# Surrogate-model predictions for materials that may not exist (not simulated directly)

Calculations on Mg₂TaWO₆ (magnesium tantalum tungsten oxide) [R3, no. 146] with ML-r2SCAN+U, with HSE06's ε∞ yield a low-frequency dielectric constant of 16.6.
With ML-DFT (r2SCAN), we obtain for SrHo2Se2O6F5 [P1] a low-frequency dielectric constant of 9.3.
Calculations on ZnAlSiN₃ [I-42d, no. 122] with ML-DFT (r2SCAN) yield a low-frequency dielectric constant of 8.8.
With ML-DFT (r2SCAN), we obtain for Ag₃SiCl₇ [Cm, no. 8] a low-frequency dielectric constant of 7.3.
Calculations on InSbO3 [R-3] with ML-PBE0 yield a low-frequency dielectric constant of 8.7.
With ML-r2SCAN and r2SCAN+rVV10, we obtain for MgPO₄·2H₂O [C2/c, no. 15] a low-frequency dielectric constant of 5.56.
With ML-r2SCAN+rVV10, we obtain for germanium(II) sulfide (GeS) [Ia-3, no. 206] a low-frequency dielectric constant of 15.5.
With ML-r2SCAN+U and HSE06, we obtain for CaVSnGeO₇ [C2, no. 5] a low-frequency dielectric constant of 17.8.
With ML-r2SCANh, we obtain for TlGeO₃ [R-3, no. 148] a low-frequency dielectric constant of 13.9.
With ML-DFT (r2SCAN), we obtain for Hg₃Se₂F₂ [I2₁3, no. 199] a low-frequency dielectric constant of 21.4.
Calculations on LiGaRh₄O₈ (lithium gallium rhodium oxide) [F-43m, no. 216] with ML-DFT (r2SCAN) yield a low-frequency dielectric constant of 10.1.
With ML-DFT (r2SCAN), we obtain for BaLaScIn₂S₇ [Pc, no. 7] a low-frequency dielectric constant of 18.6.
Calculations on LaAl₂O₆ (lanthanum aluminum oxide) [P2₁, no. 4] with ML-r2SCAN+U, with HSE06's ε∞ yield a low-frequency dielectric constant of 12.0.
Calculations on Li₂CuPdBr₆ (lithium copper palladium bromide) [P-1, no. 2] with ML-r2SCAN+rVV10 and PBEsol+U yield a low-frequency dielectric constant of 9.9.
With ML-DFT (r2SCAN), we obtain for AlSiS₃ [R-3, no. 148] a low-frequency dielectric constant of 9.3.
Calculations on cobaltous carbonate (CoCO₃) [Pnma, no. 62] with ML-r2SCAN+U and HSE06 yield a low-frequency dielectric constant of 7.9.
Calculations on Ca₃Cu₅O₈ (calcium copper oxide) [P4/mmm, no. 123] with ML-r2SCAN+U and HSE06 yield a low-frequency dielectric constant of 12.2.
With ML-DFT (r2SCAN), we obtain for Cs₄Zn₃H₁₀ (cesium zinc hydride) [Cmce, no. 64] a low-frequency dielectric constant of 7.6.
With ML-DFT (r2SCAN), we obtain for Y₄V₂O₁₁ (yttrium vanadium oxide) [P-1, no. 2] a low-frequency dielectric constant of 15.3.
Calculations on CaCrTi(VO₄)₃ [R3c, no. 161] with ML-r2SCAN+U and HSE06 yield a low-frequency dielectric constant of 15.5.
With ML-DFT (r2SCAN), we obtain for CsAmO₄ (cesium americium oxide) [C2/m, no. 12] a low-frequency dielectric constant of 10.5.
With ML-DFT (r2SCAN), we obtain for Ca₃PdP₂ (calcium palladium phosphide) [Pmn2₁, no. 31] a low-frequency dielectric constant of 21.0.
Calculations on K7Sr24ScTe29 [P4/m] with ML-r2SCAN and r2SCAN+rVV10 yield a low-frequency dielectric constant of 10.3.
Calculations on TlZn₆Hg₂Te₄I₅ [P4₂/mmc, no. 131] with ML-r2SCAN+rVV10 yield a low-frequency dielectric constant of 12.1.
With ML-r2SCAN and r2SCAN+rVV10, we obtain for ordered MgTe₀.₂₅Se₀.₇₅ [P1, no. 1] a low-frequency dielectric constant of 7.0.
Calculations on FeSeF7 [P21/c] with ML-r2SCAN+U and HSE06 yield a low-frequency dielectric constant of 8.0.
Calculations on Y₈Al₇VO₂₄ (yttrium aluminum vanadium oxide) [P-1, no. 2] with ML-DFT (r2SCAN) yield a low-frequency dielectric constant of 16.6.
Calculations on ZnSnAsP [I2₁2₁2₁, no. 24] with ML-r2SCAN and r2SCAN+rVV10 yield a low-frequency dielectric constant of 14.1.
With ML-r2SCAN+U and HSE06, we obtain for C₃H₈MnN₂O₆ [Cmm2, no. 35] a low-frequency dielectric constant of 4.84.
Calculations on Ga4GeSe4 [Pa-3] with ML-HSEsol yield a low-frequency dielectric constant of 11.0.
Calculations on tripotassium hexacyanoferrate (K₃Fe(CN)₆) [P2₁/c, no. 14] with ML-DFT (r2SCAN) yield a low-frequency dielectric constant of 5.07.
With ML-r2SCAN and HSE06, we obtain for Sr₁₁Pb₄Ti₁₀O₃₅ (strontium lead titanium oxide) [I4, no. 79] a low-frequency dielectric constant of 90.